Approximate values from a learned model for possibly hypothetical materials (not first-principles results)

crystal  space group  theory  result
orthorhombic Bi2SnZnSe3S3  P21212  ML-r2SCAN and r2SCAN+rVV10  electronic part of the relative permittivity (ε_el) 9.4
monoclinic CuAgF3  P21/c  ML-r2SCAN meta-GGA  electronic part of the relative permittivity (ε_el) 3.39
Ba4Sb2O  I4/mmm  ML-HSE06 hybrid DFT  electronic part of the relative permittivity (ε_el) 7.69
monoclinic Hg2As3P  P21  ML-r2SCAN meta-GGA  r2SCAN high-frequency relative permittivity 15.2
BaLa2MnSe5  I4/mcm  ML-HSE06 hybrid DFT  electronic part of the relative permittivity (ε_el) 7.00
BaLi2MnCdGeS6  Pmn21  ML-r2SCAN meta-GGA  electronic part of the relative permittivity (ε_el) 4.89
cubic Ti17Y6O43  F-43m  ML-r2SCAN meta-GGA  electronic part of the relative permittivity (ε_el) 5.48
Ca5ZrHf4S15  P-1  ML-r2SCAN meta-GGA  electronic part of the relative permittivity (ε_el) 6.67
orthorhombic BeLi2Se2  Ibam  ML-r2SCAN meta-GGA  r2SCAN high-frequency relative permittivity 4.71
Cs14HoAgSe23  P-31c  ML-r2SCAN meta-GGA  r2SCAN high-frequency relative permittivity 4.47
rhombohedral In6PbCl8  R-3  ML-r2SCAN meta-GGA  r2SCAN high-frequency relative permittivity 4.85
orthorhombic FeCu2GeS4  Pmn21  ML-r2SCAN and HSE06  electronic part of the relative permittivity (ε_el) 7.27
triclinic KNaBRhO4  P-1  ML-r2SCAN meta-GGA  r2SCAN high-frequency relative permittivity 4.02
RbMgAlSe3  Pnma  ML-HSEsol  electronic part of the relative permittivity (ε_el) 4.12
rhombohedral HfAg2TeO6  R3  ML-r2SCAN meta-GGA  electronic part of the relative permittivity (ε_el) 4.38
B1 lithium fluoride  -  ML-r2SCAN meta-GGA  electronic part of the relative permittivity (ε_el) 2.03
Wadsley–Roth VNb9O25  -  ML-HSE06 hybrid DFT  electronic part of the relative permittivity (ε_el) 4.86
Bi2(TeO3)3  P21/c  ML-r2SCAN meta-GGA  r2SCAN high-frequency relative permittivity 4.75
Na2WF6  P42/mnm  ML-HSE06 hybrid DFT  electronic part of the relative permittivity (ε_el) 2.03
monoclinic Bi2Y9SbS18  P21/m  ML-r2SCAN meta-GGA  electronic part of the relative permittivity (ε_el) 7.61
trigonal Hf3Mg2O8  P31c  ML-r2SCANh  electronic part of the relative permittivity (ε_el) 3.55
tetragonal Zn8TeSe2S5  I-4  ML-r2SCAN meta-GGA  r2SCAN high-frequency relative permittivity 6.01
monoclinic Sr2BeO6H6  P21/c  ML-HSE06 hybrid DFT  electronic part of the relative permittivity (ε_el) 2.69
monoclinic GaAlSc2Hf2O10  P21/m  ML-r2SCAN+U and PBEsol+U  electronic part of the relative permittivity (ε_el) 4.18
BaBiAlO4  P212121  ML-HSE06 hybrid DFT  electronic part of the relative permittivity (ε_el) 3.64
rhombohedral HfIn2CaO6  R3  ML-HSE06 hybrid DFT  electronic part of the relative permittivity (ε_el) 3.86
rhombohedral WFe2Bi2P6O24  R-3  ML-HSE06 hybrid DFT  electronic part of the relative permittivity (ε_el) 3.45
monoclinic Ga2Te2Se  Cc  ML-HSE06 hybrid DFT  electronic part of the relative permittivity (ε_el) 8.02
Pb4TiSn2TeO13  P21  ML-HSE06, on the structure from r2SCAN+U  HSE06 electronic dielectric constant 5.19
tetragonal gallium orthoniobate (GaNbO4)  P-421m  ML-HSE06, on the structure from r2SCAN+U  electronic part of the relative permittivity (ε_el) 4.86
Zr2Sb3P3PbS15  C2/m  ML-r2SCAN and r2SCAN+rVV10  electronic part of the relative permittivity (ε_el) 7.30
monoclinic IrZn2CaO6  C2/c  ML-HSE06 hybrid DFT  electronic part of the relative permittivity (ε_el) 5.62